Estimates, from a fitted model

For each compound: ML-estimated thermal conductivity [W/m·K]; ML-estimated heat of formation [eV per atom]
K₄LiAl₂Ag₉Se₁₀ is 0.334 -0.69
Ba3Y2O6 is 1.59 -3.35
SrSbBrO₂ is 1.30 -2.21
CaTi₄O₉ is 2.24 -3.34
Si₀.₇₅Ni₀.₂₅ (space group Fd-3m) is 28.1 -0.18
P₀.₈₄Sb₀.₁₆ is 7.2 -0.02
Zn₂CrMoO₈ is 2.28 -1.84
CrTe3P is 1.83 -0.20
ZrPCl is 5.3 -1.68
Zr₀.₉V₀.₁CoSb is 10.6 -0.73
SiB₂O₅ is 10.1 -2.87
Na₀.₉₄Ti₀.₃₈Ni₀.₆₂O₂ is 3.41 -2.15
RbAgTe is 1.03 -0.70
Ag2GaSnF9 is 0.97 -2.25
Na₉BiSe₆ is 0.83 -1.05
Cd₀.₇Mg₀.₃DyLiTe₃ is 0.91 -1.16
SRuTe (space group F-43m) is 10.5 -0.53
La5Te3P3 is 1.37 -1.80
Nd₆Co₄Si₈O₂₉ is 2.51 -3.09
TaAg₃Se₂.₉₅O₁.₀₅ is 0.473 -0.67
Cl₆Mo is 1.47 -0.88
MgTl₂SiTe₄ (space group I-4) is 0.465 -0.45
Ce₀.₉₅Gd₀.₀₅O₁.₉₇₅ is 9.4 -3.81
SrGa₂S₆Sn is 0.99 -1.13
Ge₂F (space group Pnma) is 6.0 -0.98
GaSb₀.₉₆P₀.₀₄ is 14.0 -0.22
Na₂LiGdS₃ is 1.54 -1.75
Zn₀.₈₄Be₀.₀₄Mg₀.₁₂Se₀.₂S₀.₈ is 3.37 -1.08
LuSi₆ is 17.4 -0.15
SrRuRhO₆ is 4.47 -1.47
CoPSe₃ is 5.2 -0.31
BaAg₂SnTe₄ is 0.480 -0.64